ML estimates

With ML-DFT-r2SCAN, we obtain for TiBe2Fe6Si4Mo (P1) a ρ(300 K) of 70 uOhm cm. With ML-DFT-PBEsol, we obtain for TmLaGe (P4/nmm) a ρ(300 K) of 102 uOhm cm. With ML-DFT-r2SCAN, we obtain for Cu2Al2O5 (R-3m) a ρ(300 K) of 42.3 uOhm cm. Calculations on Nb3Cr3Se8S4 (P2/m) with ML-PBEsol + spin-orbit coupling yield a ρ(300 K) of 131 uOhm cm. Calculations on Hf4SiO2 (Cmcm) with ML-DFT-r2SCAN yield a ρ(300 K) of 68 uOhm cm. With ML-DFT-r2SCAN, we obtain for Ta3NbC2 (P63/mmc) a ρ(300 K) of 27.9 uOhm cm. Calculations on Lu2SnO (P63/mmc) with ML-DFT-r2SCAN yield a ρ(300 K) of 29.9 uOhm cm. Calculations on Sr3Mn2ZnSb2 (P-6m2) with ML-DFT-r2SCAN yield a ρ(300 K) of 90 uOhm cm. With ML-DFT-r2SCAN, we obtain for Mg3Cd (Pm-3m) a ρ(300 K) of 5.7 uOhm cm. With ML-DFT-r2SCAN, we obtain for SiSc3Te2 (Immm) a ρ(300 K) of 28.6 uOhm cm. Calculations on WZr7 (P-6m2) with ML-DFT-r2SCAN yield a ρ(300 K) of 69 uOhm cm. With ML-DFT-r2SCAN, we obtain for LaNi3Ge2 (Cmmm) a ρ(300 K) of 36.3 uOhm cm. With ML-DFT-r2SCAN, we obtain for YCo2As2 (P4/nmm) a ρ(300 K) of 37.4 uOhm cm. With ML-PBEsol + spin-orbit coupling, we obtain for HfZrMnNb6 (P-1) a ρ(300 K) of 87 uOhm cm. With ML-DFT-r2SCAN, we obtain for YHf2AlCu3 (P4/mmm) a ρ(300 K) of 48 uOhm cm. Calculations on U12Ga8Ge9Sb3 (P-43m) with ML-DFT-r2SCAN yield a ρ(300 K) of 127 uOhm cm. Calculations on LaPd4Ni5Au4 (P4mm) with ML-DFT-r2SCAN yield a ρ(300 K) of 18.7 uOhm cm. With ML-DFT-PBEsol, we obtain for Ti4TaRu5 (P4/mmm) a ρ(300 K) of 10.7 uOhm cm. With ML-DFT-r2SCAN, we obtain for Li2RuPb (F-43m) a ρ(300 K) of 30.9 uOhm cm. With ML-DFT-r2SCAN, we obtain for Ca6LaSc3In8Si9Pt12 (P-1) a ρ(300 K) of 41.0 uOhm cm. Calculations on Ni2IrPdAl4 (R-3m) with ML-DFT-PBEsol yield a ρ(300 K) of 11.4 uOhm cm. Calculations on Ru2Be17 (P-6m2) with ML-DFT-r2SCAN yield a ρ(300 K) of 18.2 uOhm cm. With ML-PBEsol + spin-orbit coupling, we obtain for Pd3Pt (Pm-3n) a ρ(300 K) of 16.5 uOhm cm. With ML-DFT-r2SCAN, we obtain for SrGaZrN (P4/nmm) a ρ(300 K) of 43.9 uOhm cm.